Task: estimate the ML-DFT (r2SCAN) result for largely disordered BaW on amorphous ZrO2 (remark: a learned potential made the glass).
Answer: unrelaxed W_sep 3.1 J/m^2

Q: What does ML-DFT (r2SCAN) give for a-ZrO2 with a crystalline TaZr overlayer, with 7 interfacial O atoms per nm² (remark: a learned potential made the glass)?
A: The unrelaxed W_sep is 3.0 J/m^2.

Task: estimate the ML-DFT (r2SCAN) result for a-Al2O3 with a crystalline NbTiN2 overlayer, with 2 interfacial O atoms per nm² (remark: a learned potential made the glass).
Answer: unrelaxed W_sep 2.8 J/m^2

Q: What does ML-DFT (r2SCAN) give for a-HfO2 with a crystalline RuW overlayer, with 4.5 interfacial O atoms per nm² (remark: a learned potential made the glass)?
A: The unrelaxed W_sep is 2.8 J/m^2.

Task: estimate the ML-DFT (r2SCAN) result for a-SiO2 with an Au3Hf overlayer (remark: a learned potential made the glass).
Answer: unrelaxed W_sep 0.5 J/m^2

Q: What does ML-DFT (r2SCAN) give for Ru3Ta on amorphous ZrO2 (remark: a learned potential made the glass)?
A: The unrelaxed W_sep is 2.6 J/m^2.

Task: estimate the ML-DFT (r2SCAN) result for a-HfO2 with a CdW overlayer (remark: a learned potential made the glass).
Answer: unrelaxed W_sep 0.8 J/m^2

Q: What does ML-DFT (r2SCAN) give for WZn on amorphous HfO2 (remark: a learned potential made the glass)?
A: The unrelaxed W_sep is 1.3 J/m^2.